AlO2(110) surface (space group C2/m, #12) by ML-r²SCAN -> surface energy 1.3 J/m2
Ca2MgAsP (space group Cmc21) by ML-r2SCAN+rVV10 -> hole mass 0.7 m_e